Estimates from a network trained on simulations (not simulated directly)

According to ML-DFT-r2SCAN, Ba4Zr3TiO2 (C222) has a phonon-limited resistivity at 300 K of 83 μΩ cm.

According to ML-PBEsol with spin–orbit coupling, YMgGe6Au8 (P21, monoclinic) has a phonon-limited resistivity at 300 K of 67 μΩ cm.